TiN(001) in contact with orthorhombic perovskite-type LaScO$_3$(001) by ML-r2SCAN+rVV10 with HSE06 band edges -> n-type Schottky barrier 1.67 eV
PoO$_2$ [Fm-3m, no. 225], tantalum dopant on a polonium site (Ta$_{\mathrm{Po}}$), in the growth environment that most promotes this defect by ML-r2SCAN with HSE06 band edges (remark: further charges may be stable) -> formation energy for E$_F$ in the middle of the band gap -0.48 eV